compound & space group & system & functional & remark & E(0/-) - E$_{VBM}$ [eV] \\
\hline
Na2TiF6 & I-4 & F vacancy & ML-r2SCAN with HSE06 band edges & further charges may be stable & 7.22 \\
HgIn$_{4}$P$_{4}$S & R3m & nickel-for-indium substitution & ML-DFT-HSE06 & further charges may be stable & 0.28 \\